Crystal, Symmetry, Method, Result
Ba4BiPO, I4mm, ML-r²SCAN and r²SCAN+rVV10, high-frequency dielectric constant ε∞ 8.0
Ca7NbTi2N9, P21/m, ML-DFT-r2SCAN, high-frequency dielectric constant ε∞ 5.79
ScHf3O3N3, R-3, "ML-HSE06, on the structure from r²SCAN", optical dielectric constant ε∞ calculated with HSE06 5.53
Nd3TmO6, R-3, ML-DFT-HSE06, high-frequency dielectric constant ε∞ 3.66
Li2BaPa2O7, I4/mmm, ML-DFT-r2SCAN, electronic contribution to the dielectric constant from r2SCAN 4.06
C7H7BO3, Cc, ML-r²SCAN and r²SCAN+rVV10, high-frequency dielectric constant ε∞ 2.90
Be2NiSe3, P-4m2, ML-DFT-r2SCAN, electronic contribution to the dielectric constant from r2SCAN 7.61
La2YScO6, C2/m, ML-DFT-r2SCAN, high-frequency dielectric constant ε∞ 4.43
BiMn2S4, P4/nnc, ML-DFT-r2SCAN, electronic contribution to the dielectric constant from r2SCAN 9.6
K3Nd2BiTe6O24, I-4, ML-DFT-r2SCAN, high-frequency dielectric constant ε∞ 3.73
NiGeNb2O8, C2/m, "ML-HSE06, on the structure from r²SCAN+U", high-frequency dielectric constant ε∞ 4.89
Rb2ZrF6, P-3m1, ML-DFT-r2SCAN, high-frequency dielectric constant ε∞ 2.16
Mg5NpO6, C2/m, ML-DFT-HSE06, high-frequency dielectric constant ε∞ 3.98
Si17N18, R3, ML-DFT-r2SCAN, high-frequency dielectric constant ε∞ 4.71
Sc6U3Tl9ZnS19, C2/m, ML-DFT-r2SCAN, electronic contribution to the dielectric constant from r2SCAN 8.6
MgScON, Pca21, ML-DFT-HSE06, high-frequency dielectric constant ε∞ 4.61